Q: What does ML-r²SCAN with HSE06 band edges give for an oxygen interstitial in rubidium lanthanum oxide RbLaO2 (R-3m) (remark: further charges may be stable)?
A: The transition level above valence band (0/-1) is 2.61 eV.

Task: estimate the ML-r²SCAN+rVV10 result for Li2O–PbO glass (52.7 mol% Li2O, 47.3 mol% PbO) (remark: a learned potential made the glass).
Answer: density 5.68 g/cm³